compound  space group  case  functional  remark  result
TaS2/PdSe2 monolayer contact  -  -  ML-r²SCAN+rVV10 with HSE06 band edges  this method failed a lab check  electron barrier 1.82 eV
AlCd7Ga29As28Se10  P3m1  -  ML-r²SCAN+rVV10, without spin-orbit coupling, averaged at 300 K, over all directions  -  mean hole mass 0.54 mₑ
CsLiPtF6  P312  -  ML-r2SCAN  -  mean electron mass 16.5 electron masses
Cs2SnSi  I-4c2, #120  -  ML-r2SCAN  -  predicted band gap 1.36 eV
amorphous Si49Al44Y7 oxide  -  -  ML-r2SCAN  a learned potential made the glass  predicted gap with tail states 4.57 eV
Ba3Sr2Hf10Ru10  P4/nmm, #129  -  ML-r2SCAN  -  resistivity at 300 K 33.3 μΩ cm
Y4C3GeO14  R-3m, #166  -  ML-HSE06  -  predicted band gap 5.57 eV
glassy Si0.61Te0.27As0.07Ga0.05  -  -  ML-r²SCAN+D3  a learned potential made the glass  predicted gap without tail states 1.38 eV
CdPb on amorphous HfO2 with 2 O/nm² between them  -  -  ML-r2SCAN  a learned potential made the glass  unrelaxed work of separation 1.73 J/m²
Hf3Si2/InGaAs2 (001) interface  -  -  ML-r2SCAN  -  interface energy 0.32 J/m²
melt-quenched amorphous Ag0.84As0.09Sb0.07  -  -  ML-r²SCAN with HSE06's shift  a learned potential made the glass; this method failed a lab check  predicted Tauc gap 1.78 eV
SrCa4BiH7  Fdd2  -  ML-r2SCAN  -  energy of formation -0.71 eV per atom
(10-14) LuNbSb2 surface  R-3m, #166  -  ML-r2SCAN  -  work function 4.10 eV
CsAuTe3  C2/c  Te migration by the vacancy mechanism, path: the easiest  ML-r²SCAN on a learned potential's paths  -  migration barrier 0.60 eV
Cu2HgGeTe2S2  C2  F on S's site  ML-r²SCAN+rVV10 with HSE06 band edges  further charges may be stable  transition level above valence band (+1/0) 0.65 eV
ZnSe0.625Te0.375/InP on Cd0.0625Mg0.9375Se(110)  -  -  ML-HSE06 + SOC  this method failed a lab check  electron barrier from the first layer into the second -0.40 eV